Approximate values from a learned model for known or invented materials (not first-principles results):

Calculations on P-43m Cu3NbSe4 (110) contacted by Pm-3m PrHg (110), coincidence cell 2 with ML-r²SCAN+rVV10 with HSE06 band edges (remark: this method failed a lab check; 4f levels left out) yield an n-type Schottky barrier height of 0.5 eV.

Calculations on a neutral Ge vacancy defect (Vac_Ge) in rhombohedral GeAs2Se4 (R-3m) (Ge-rich limit) with ML-r²SCAN+rVV10 yield a formation energy of 0.4 eV.